Estimated by a model fitted to DFT

Calculations on Ca on the Ga sublattice as a nearest neighbour of a single Mg atom replacing Ga in zinc-blende GaAs with ML-estimated HSE06 yield a binding energy for all-neutral constituents of 0.06 eV.

Calculations on Li at a site normally held by Si next to N occupying one O site in zircon, ZrSiO4 with estimated HSE06 yield a Fermi-level-dependent binding energy at the valence band's top of 4.1 eV.

Calculations on the V_Sc-C_i complex in cubic Sc2O3 (Ia-3) with ML-predicted HSE06 (remark: shallow levels aren't counted) yield a thermodynamic charge transition level (+1/-1) from the valence band of 3.13 eV.

Calculations on Cr in place of one C atom beside a Ca_C substitution in C (Fd-3m) with surrogate HSE06 (remark: shallow levels aren't counted) yield a 0/-1 level relative to the VBM of 3.64 eV.

Calculations on the Li-on-Be substitution and N occupying one O site side by side in wurtzite BeO (P63mc) with ML-estimated HSE06 yield a binding energy (positive if they attract) (Fermi level at the conduction band's bottom) of -1.33 eV.

Calculations on a complex of S at an O site and a Cr atom at an interstitial site in β-Ga2O3 with ML-estimated HSE06 (remark: shallow levels aren't counted) yield a position of the +5/+4 level above the VBM of 0.98 eV.

Calculations on the O_C-Sc_C pair in 4H-SiC with estimated HSE06 yield a binding energy in the neutral charge state of 2.33 eV.

Calculations on the 1NN complex of N occupying one Te site with a vacancy on the Cd sublattice in zinc-blende CdTe (F-43m) with ML-estimated HSE06 yield a pair binding energy at total charge -3 of -0.7 eV.

Calculations on the 0 state of Fe atom at an interstitial site in Cu2O (cuprite) with ML-estimated HSE06 yield a kinetic barrier to long-range diffusion of 0.57 eV.

Calculations on C on O's site next to interstitial Cu in alpha-Al2O3 (R-3c) with ML-predicted HSE06 yield a E_B (neutral) of 5.65 eV.

Calculations on the nearest-neighbour configuration of C on the Ga sublattice and the Hf_Ga substitutional defect in wurtzite GaN with ML-predicted HSE06 yield a pair binding energy (C_Ga(+1) + Hf_Ga(+1) → C_Ga–Hf_Ga(+2)) of 0.04 eV.

With surrogate HSE06, we obtain for the S_N-O_i complex in β-Si3N4 (remark: shallow levels aren't counted) a position of the +1/-1 level above the VBM of 1.75 eV.

With estimated HSE06, we obtain for Au substituting for Ge paired with a Si_Ge substitution in germanium a binding energy associated with Au_Ge(-2) + Si_Ge(0) → Au_Ge–Si_Ge(-2) of -0.06 eV.

With ML-predicted HSE06, we obtain for Mg on the Ga site paired with a Sr atom occupying a Ga site in zinc-blende GaSb (remark: shallow levels aren't counted) a distance of the -1/-2 level below the conduction band of 0.54 eV.

Calculations on substitutional Sb on the Ti site with a single B atom replacing Ti as its nearest neighbour in anatase TiO2 with ML-HSE06 (remark: shallow levels aren't counted) yield a thermodynamic charge transition level (+2/+1) from the valence band of 0.66 eV.

Calculations on the +2 state of Fe atom at an interstitial site in LaAlO3 (rhombohedral) with surrogate r2SCAN yield a rate-limiting migration barrier of 2.14 eV.